CsZn₂InO₄ (I-42m, #121)
functional: ML-r2SCAN shifted to the HSE06 gap
real part of the refractive index at 589 nm with the electric field perpendicular to c: 2.0

Ti₄Ta₅W₄Al₃ (Fm-3m, #225)
functional: ML-DFT-r2SCAN
density of electronic states at ε_F: 0.9 per eV per atom

MgNiZn2 (Cmmm)
functional: ML-DFT-r2SCAN
resistivity scaling figure of merit ρλ for the best axis: 9 ×10⁻¹⁶ Ω m²

MnF₄ (P4₂/mnm, #136)
functional: ML-r2SCAN+U
separation of the two highest valence bands in the VBM spin channel: 0.00 eV